ML-r2SCAN meta-GGA predicts that Nb3MoMn2 (P4/mmm, tetragonal) has a free-carrier plasma frequency of 4.46 eV.

ML-r2SCAN meta-GGA predicts that SrLaMg2Co (P4/mmm, tetragonal) has a free-carrier plasma frequency of 2.96 eV.

ML-r2SCAN meta-GGA gives TiPd2Au (Pmmn) a free-carrier plasma frequency of 4.00 eV.

ML-r2SCAN meta-GGA predicts that BaAuZn2Al (I4mm, tetragonal) has a free-carrier plasma frequency of 4.97 eV.

ML-r2SCAN+rVV10 gives Sr3Zn2Sb2As2 (Fmmm, orthorhombic) a free-carrier plasma frequency of 1.40 eV.

ML-r2SCAN+rVV10 gives BaAuBi2 (Cmcm, orthorhombic) a free-carrier plasma frequency of 4.17 eV.

ML-r2SCAN meta-GGA gives LaSiSb4Pt2Au (P4/mmm) a free-carrier plasma frequency of 3.99 eV.

ML-r2SCAN meta-GGA predicts that Rh2GaSi (P4/mmm, tetragonal) has a free-carrier plasma frequency of 5.81 eV.

ML-r2SCAN meta-GGA predicts that TiPd9In2 (P4/mmm) has a free-carrier plasma frequency of 3.49 eV.

ML-r2SCAN meta-GGA predicts that YMn5AlGaCu3 (P3m1) has a free-carrier plasma frequency of 2.18 eV.

ML-r2SCAN meta-GGA gives Y2MnAuAs2O2 (P-4m2, tetragonal) a free-carrier plasma frequency of 2.43 eV.

ML-r2SCAN meta-GGA gives Au5Zn4Ga (P4/mmm, tetragonal) a free-carrier plasma frequency of 8.22 eV.

ML-r2SCAN meta-GGA gives CaMgCd2Bi2 (Cmmm, orthorhombic) a free-carrier plasma frequency of 2.85 eV.

ML-r2SCAN meta-GGA gives SrPb4In2 (P4_2/mnm, tetragonal) a free-carrier plasma frequency of 4.29 eV.

ML-r2SCAN meta-GGA gives Ti2Ta2Y (Pnma, orthorhombic) a free-carrier plasma frequency of 2.39 eV.

ML-r2SCAN meta-GGA predicts that Fr3Cs (I4/mmm) has a free-carrier plasma frequency of 2.33 eV.